Every entry in this file is a machine-learned estimate of what the listed functional would return, not a calculated or measured result. Some random noise has been added.

The entry for the hydrogen-chlorine pair (H(Te)–Cl(Te)) in zinc-blende cadmium telluride (#216) records the surrogate hybrid DFT (HSE06) binding energy (neutral pair from neutral constituents, energy released on pairing) as 0.33 eV.
The surrogate DFT (r2SCAN) prediction for the work of separation (relaxed separated slabs minus the joined interface, per unit area, with the impurity on its preferred side) of Rh(111) on MgF₂(101) with H at an areal density of 4.9 nm^-2 trapped beneath the film (remark: not checked against measurements) is 0.20 J/m2.
The short answer is that the surrogate DFT (r2SCAN) segregation energy (minimum dopant energy over interface sites minus its energy within the semiconductor) for Sn at a site normally held by Ge placed at the Zr₅Ge₃-on-Ge(111) interface (remark: an idealized interface) is 0.3 eV.
Our surrogate DFT (r2SCAN) estimate of the interfacial dopant segregation energy for a single Mo interstitial at the Bi/Si(100) interface (remark: an idealized interface) is -0.4 eV.
For reference, the surrogate DFT (r2SCAN) best-site segregation energy for LaSi on SiGe(100) with the Mo_i defect at the interface (remark: an idealized interface) is -0.64 eV.
Next is Fe on Ga's site next to interstitial Zn in β-Ga2O3 (C2/m), where surrogate hybrid DFT (HSE06) puts the pair binding energy (> 0 is attractive) for neutral pair from neutral constituents at 1.6 eV.
For Zn occupying one Si site placed at the CaGe (CrB type)-on-Si(100) interface (remark: an idealized interface), the surrogate DFT (r2SCAN) bulk-to-interface transfer energy (dopant energy at the best interface site minus that in the semiconductor) is -1.3 eV.
We consider a Ca_{Ge}-Ta_{i} pair in α-Ge, for which the surrogate hybrid DFT (HSE06) binding energy for neutral pair from neutral constituents (positive if bound) is 2.1 eV.
The table lists the surrogate r2SCAN+rVV10 relaxed work of adhesion for Pt(001) in contact with Re-terminated ReB₂(0001) across an interface containing 8.0e14 atoms/cm² of S (remark: this method has passed no lab check, and failed one on pairs that react) as 1.4 J/m2.
The short answer is that the surrogate DFT (r2SCAN) bulk-to-interface segregation energy for one Pd atom in an interstitial position at the boundary between Ge(111) and a film of NiSi₂ (fluorite type) (remark: an idealized interface) is -1.6 eV.
